Rough figures, taken from calculations and perturbed at random.

Using approximate DFT-r2SCAN, we find that the lowest energy found relative to the nearest pair (charge +3, 3.76 Å apart) for the F_O–V_O pair in rutile GeO2 (P4_2/mnm, no. 136) is 0.6 eV.
For Ba on Hf's site next to F on O's site in monoclinic HfO2 (P21/c), the approximate DFT-r2SCAN lowest energy found relative to the nearest pair (charge -1, 4.28 Å apart) is 0.5 eV.
In the approximate DFT-r2SCAN description of the F_O–N_O pair in hafnon (HfSiO4), the lowest energy found relative to the nearest pair (charge 0, 4.53 Å apart) is 0.43 eV.
As for the Al_Y–N_O pair in C-type Y2O3, the lowest energy found relative to the nearest pair (charge -1, 4.47 Å apart) with approximate DFT-r2SCAN comes out at about -0.03 eV.
Q: What is the approximate DFT-r2SCAN lowest energy found relative to the nearest pair (charge 0, 2.99 Å apart) for the Be_B–S_N pair in zinc blende BN? A: 0.13 eV.
